- SnSr3Se4 (Imma): ML-HSE06 estimated band gap 2.13 eV
- Sr3Mg3Si4Ni4O19 (C2/c): ML-HSE06 estimated band gap 1.85 eV
- AgCs2Cl2F2 (Cmce): ML-G0W0 with spin-orbit coupling estimated band gap 3.01 eV
- Pd5Ba5SeS2 (Immm): ML-HSE06 estimated band gap 0.00 eV
- RhAgBa2Si6 (I4/m): ML-HSE06 estimated band gap 0.00 eV
- CaNiPt3B (Cmmm): ML-HSE06 estimated band gap 0.00 eV
- Au2Pd5Mg (I4/mmm): ML-HSE06 estimated band gap 0.00 eV
- K3TeBa3 (P213): ML-HSE06 estimated band gap 0.00 eV
- UB6O12 (Pc): ML-HSE06 estimated band gap 4.05 eV
- Co4YLaB4 (P4/mmm): ML-HSE06 estimated band gap 0.00 eV
- TiGaO3 (P-31m): ML-DD-RSH-CAM with spin-orbit coupling estimated band gap 4.25 eV
- IrPtCd2O8 (Cmm2): ML-HSE06 estimated band gap 0.66 eV
- Pd3CoY4 (P4/mmm): ML-HSE06 estimated band gap 0.00 eV
- Sn2GaV5 (P-3c1): ML-HSE06 estimated band gap 0.00 eV
- KMnO2(SeO4)·H2O (P21/c): ML-HSE06 estimated band gap 3.00 eV
- Li2SrMg2GeS2 (R-3m): ML-HSE06 estimated band gap 0.97 eV
- La(N3)F2 (P21/m): ML-HSE06 estimated band gap 6.02 eV
- MoUSe4Br2 (C2): ML-DD-RSH-CAM with spin-orbit coupling estimated band gap 1.75 eV
- Ag3La3Ca3Ge3S14 (Cmcm): ML-HSE06 estimated band gap 2.31 eV
- FeThC (Pbam): ML-HSE06 estimated band gap 0.00 eV
- Sb2Te (P-3m1): ML-HSE06 estimated band gap 0.00 eV
- KLi5Ti4Ag2F24 (Imm2): ML-HSE06 estimated band gap 4.06 eV
- N17H13F3O2Te (P-1): ML-HSE06 estimated band gap 2.61 eV
- CaMg3Pa4O14 (P63/mmc): ML-HSE06 estimated band gap 4.55 eV